# Learned estimates of DFT results for real and hypothetical materials (not first-principles results)

ML-r2SCAN shifted to the HSE06 gap run on Ba6Ni5Al2Si11O36 (P1) finished: refractive index at 589 nm = 1.70
ML-r2SCAN+rVV10 shifted to the HSE06 gap run on B2O3 (diboron trioxide) (No. 60) finished: refractive index at 589 nm = 1.69
ML-r2SCAN+rVV10 shifted to the HSE06 gap run on CaZnSe2 (No. 160) finished: refractive index at 589 nm = 2.50
ML-r2SCAN+rVV10 shifted to the HSE06 gap run on BaSeCl (No. 71) finished: refractive index at 589 nm = 2.04
ML-r2SCAN+U+rVV10 shifted to the HSE06 gap run on K2NaMnBr6 (No. 87) finished: refractive index at 589 nm = 1.76
ML-r2SCAN shifted to the HSE06 gap run on HfTa(AsO4)3 (No. 161) finished: refractive index at 589 nm = 1.74
ML-r2SCAN+rVV10 shifted to the HSE06 gap run on K3LaY2Te6 (No. 12) finished: refractive index at 589 nm = 2.70
ML-r2SCAN+rVV10 shifted to the HSE06 gap run on SnI2 (stannous iodide) (No. 12) finished: refractive index at 589 nm = 3.11
ML-r2SCAN+rVV10 shifted to the HSE06 gap run on Na2CuNbS4 (No. 111) finished: refractive index at 589 nm = 2.19
ML-r2SCAN+rVV10 shifted to the HSE06 gap run on Ca2C2S6 (C2/m) finished: refractive index at 589 nm = 2.27
ML-r2SCAN+rVV10 shifted to the HSE06 gap run on Na9RhSi6O18 (No. 161) finished: refractive index at 589 nm = 1.62
ML-r2SCAN+rVV10 shifted to the HSE06 gap run on SnCl2 (Pnma) finished: refractive index at 589 nm = 2.30
ML-r2SCAN+rVV10 shifted to the HSE06 gap run on GaBiH15C8SO (No. 2) finished: refractive index at 589 nm = 1.96
ML-r2SCAN shifted to the HSE06 gap with spin–orbit coupling run on LiTlZrBr6 (No. 163) finished: refractive index at 589 nm = 2.15
ML-r2SCAN+rVV10 shifted to the HSE06 gap run on K3Mg2Cl8 (No. 2) finished: refractive index at 589 nm = 1.63
ML-r2SCAN shifted to the HSE06 gap run on SrAcTcN4 (No. 11) finished: refractive index at 589 nm = 2.61
ML-r2SCAN+U shifted to the HSE06 gap run on BaCa3Mo4O12 (No. 129) finished: refractive index at 589 nm = 2.41
ML-r2SCAN+rVV10 shifted to the HSE06 gap run on TlSrTeI (No. 160) finished: refractive index at 589 nm = 2.57
ML-r2SCAN+rVV10 shifted to the HSE06 gap run on C18H14O2Se2 (P1) finished: refractive index at 589 nm = 2.03
ML-r2SCAN+U shifted to the HSE06 gap run on Cu3Ni(OH)6F2 (No. 11) finished: refractive index at 589 nm = 1.76
ML-r2SCAN+rVV10 shifted to the HSE06 gap run on Sr3WN4 (Pmn21) finished: refractive index at 589 nm = 2.32
ML-r2SCAN shifted to the HSE06 gap run on Sm6Cd3Se4S2O6 (No. 2) finished: refractive index at 589 nm = 2.53
ML-r2SCAN shifted to the HSE06 gap run on FrPuF6 (No. 12) finished: refractive index at 589 nm = 1.56
ML-r2SCAN shifted to the HSE06 gap run on Sr2ThRuO6 (No. 225) finished: refractive index at 589 nm = 2.25
ML-r2SCAN shifted to the HSE06 gap run on Rb2Ti(OH)6 (R-3) finished: refractive index at 589 nm = 1.71
ML-r2SCAN+rVV10 shifted to the HSE06 gap run on Ba3InS4Cl (No. 201) finished: refractive index at 589 nm = 2.21
ML-r2SCAN+rVV10 shifted to the HSE06 gap run on Rb2PaSBr5 (I4mm) finished: refractive index at 589 nm = 1.93
ML-r2SCAN shifted to the HSE06 gap run on SrPtTeO6 (No. 149) finished: refractive index at 589 nm = 2.04
ML-r2SCAN shifted to the HSE06 gap run on TlNpO4 (No. 14) finished: refractive index at 589 nm = 2.25
ML-r2SCAN+U shifted to the HSE06 gap run on CaMnF4 (No. 36) finished: refractive index at 589 nm = 1.47
ML-r2SCAN+U shifted to the HSE06 gap run on CrSb(SO3)4 (P21/c) finished: refractive index at 589 nm = 1.85
ML-r2SCAN+U shifted to the HSE06 gap run on In2MgNiO6 (No. 146) finished: refractive index at 589 nm = 2.59